Estimates, from a fitted model

Columns: ML-estimated enthalpy of formation [eV/atom]; ML-estimated room-temperature thermal conductivity [W/(m K)]; ML-estimated Debye temperature [kelvins]; ML-estimated melting point [kelvin]
LiLa(SN2)2 = -0.55 3.3 337 1003
TiIr2O6 = -1.60 22 482 1823
PrCo0.98Cd0.02O2.985 = -2.55 4.2 448 1981
Pt16O7 = -0.14 25 224 1437
EuNiO2.8196Cu0.1484 = -2.33 4.5 403 1799
MgFe2 = 0.02 21 409 1360
monoclinic Sm2InN3 (C2/c) = -1.20 3.9 390 1867
TiFeIO3 = -2.15 2.4 293 1386
PCF4 = -1.95 2.2 197 301
PbPtO4 = -0.79 12 329 1383
Li3Cd3FeN4 = -0.23 4.3 384 1223
Ca2GdNO11Sb2 = -2.27 1.5 396 1495
Na8TiO6 = -2.00 2.7 497 1259
ScAg5 = -0.16 69 251 1211
YbF2 = -4.04 2.7 324 1670
Sr9H4Br14O4 = -2.33 1.1 189 976
NdFePbO4 = -2.31 2.4 334 1578
Nb4.5315Ta0.2385Te4 = -0.45 3.8 251 1751
Tl8TePd3Br18 = -0.69 0.39 111 619
Sb5SeCl6 = -0.65 0.71 166 547
IrS = -0.36 32 279 1736
CuI2 = -0.23 1.5 134 649
SmBr2 = -2.08 1.1 158 1066
TeSiS4 (I41/amd) = -0.37 1.8 222 786
KCu2S2 = -0.69 5.2 261 1094
Rh3Ga = -0.36 20 333 1621
TmO = -3.13 24 352 2791
MnSiRh = -0.64 10 402 1615
orthorhombic AgAsO (Pnma) = -0.54 1.1 200 887
K2Ag2SO5 = -1.45 1.0 230 934
Cu2Hg5 = 0.00 34 126 515
AlBCr = -0.36 15 780 1808